Surrogate-model predictions

P63/mmc V2AlC(0001) on P63/mmc CuAlO2(11-20)
functional: surrogate r2SCAN+rVV10
remark: this method failed a lab check: work of separation
ideal work of separation: 2.36 J/m²

P-6m2 ZrTe(10-11) on R-3c NdAlO3(10-14)
functional: surrogate r2SCAN+rVV10
remark: this method failed a lab check: work of separation
ideal work of separation: 1.75 J/m²

Pd(111) on Al-terminated 211 MAX-type Nb2AlC(0001)
functional: surrogate r2SCAN+rVV10
remark: this method has passed no lab check, and failed one on pairs that react
ideal work of separation: 4.93 J/m²

Pnma Cr3C2(001)/Pm-3m ScPt3(111)
functional: surrogate r2SCAN+rVV10
ideal work of separation: 4 J/m²

P63/mmc Pt2Si3(0001)/Fm-3m PtIn2(111)
functional: surrogate r2SCAN+rVV10
ideal work of separation: 1.75 J/m²

Mg(0001) on orthorhombic perovskite-type LaInO3(100)
functional: surrogate r2SCAN+rVV10
remark: this method failed a lab check: a work of adhesion's change between two substrates
ideal work of separation: 1.85 J/m²

Ni(111) on TiSi2(010) (C49 structure)
functional: surrogate r2SCAN+rVV10
remark: this method has passed no lab check, and failed one on pairs that react
ideal work of separation: 4.3 J/m²

Pm-3m PaIr3(100)/Cmcm HfSi2(010)
functional: surrogate r2SCAN+rVV10
ideal work of separation: 5.74 J/m²

Pnma BaBr2(001)/R-3m Bi2Te2S(0001)
functional: surrogate r2SCAN+rVV10
ideal work of separation: 0.25 J/m²

Pnnm CaBr2(010)/Cmcm BaPdS2(110)
functional: surrogate r2SCAN+rVV10
ideal work of separation: 0.41 J/m²

Pm-3m FeRh(110)/I-42d CuGaTe2(110)
functional: surrogate r2SCAN+rVV10
remark: this method failed a lab check: work of separation
ideal work of separation: 1.75 J/m²

Re(0001) on ruthenium diboride-type RuB2(110)
functional: surrogate r2SCAN+rVV10
remark: this method has passed no lab check, and failed one on pairs that react
ideal work of separation: 5.04 J/m²

P-3m1 TiTe2(0001)/P63/mmc V2AlC(0001)
functional: surrogate r2SCAN+rVV10
ideal work of separation: 2.1 J/m²

Pm-3m YAg(110)/P63mc AlN(11-20)
functional: surrogate r2SCAN+rVV10
remark: this method failed a lab check: work of separation
ideal work of separation: 1.71 J/m²

I4/mcm CuAl2(110) on Pnma Pd3B(010)
functional: surrogate r2SCAN+rVV10
ideal work of separation: 3.6 J/m²

I4/mmm Pt2Si(100)/I-42d AgAlS2(101)
functional: surrogate r2SCAN+rVV10
remark: this method failed a lab check: work of separation
ideal work of separation: 1.31 J/m²

Fm-3m Pt(111)/Pnma GdScO3(110)
functional: surrogate r2SCAN+rVV10
remark: this method failed a lab check: work of separation
ideal work of separation: 1.48 J/m²

Pm-3m RuAl(110) on Pnma Sr3GeO(100)
functional: surrogate r2SCAN+rVV10
remark: this method failed a lab check: work of separation
ideal work of separation: 1.37 J/m²

I4/mcm Ta5Si3(110)/Fm-3m LaH2(111)
functional: surrogate r2SCAN+rVV10
ideal work of separation: 2.36 J/m²

I41md TaP(101)/P63/mmc Pt2Si3(0001)
functional: surrogate r2SCAN+rVV10
ideal work of separation: 2.7 J/m²

I41/amd YSi2(001)/Fm-3m Rh2P(111)
functional: surrogate r2SCAN+rVV10
ideal work of separation: 2.87 J/m²

P21/c Pd7Se2(001)/Imm2 Cu2GeTe3(010)
functional: surrogate r2SCAN+rVV10
ideal work of separation: 1.23 J/m²

Pb(001) on anti-anatase-type Mo2N(101)
functional: surrogate r2SCAN+rVV10
remark: this method has passed no lab check, and failed one on pairs that react
ideal work of separation: 1.67 J/m²

Im-3m Na(110)/Fd-3m YIr2(110)
functional: surrogate r2SCAN+rVV10
ideal work of separation: 1.58 J/m²